Predictions of a model fitted to DFT for possibly hypothetical materials:

hexagonal ScCu6Ga4 (P-6m2)
functional: ML-r²SCAN
bulk modulus: 123 GPa

orthorhombic TaNbFeOsSb2 (Pmm2)
functional: ML-r²SCAN
mean electron effective mass: 0.4 electron masses